Values estimated by a neural network for known or invented materials (not calculations)

| crystal | symmetry | method | ωp [eV] |
|---|---|---|---|
| Ag4Sr2Ca3 | C2/m | ML-r2SCAN meta-GGA | 3.53 |